Machine-learning estimates, not calculations

| compound | functional | remark | interfacial work of separation [J/m2] |
|---|---|---|---|
| I41/amd YVO4(110) on P42/nmc ZrO2(001) | ML-predicted r²SCAN+rVV10 | - | 1.3 |
| film of titanium diselenide (0001) (P-3m1) on V6C5(0001) (P3_112) | ML-predicted r²SCAN+rVV10 | - | 0.7 |
| film of Nb6C5(11-1) (C2/m) on zinc pyrovanadate (110) (C2/m) | ML-predicted r²SCAN+rVV10 | this method failed a lab check: work of separation | 2.4 |
| I4/mmm In(001) on Cmcm NaAlF4(010) | ML-predicted r²SCAN+rVV10 | this method failed a lab check: work of separation | 0.2 |